ML estimates (not first-principles results).

With ML-r2SCAN, we obtain for tetragonal RaO2 (space group I4/mmm, tetragonal) an average linear thermal expansion coefficient at 300 K of 22.4 ppm/K.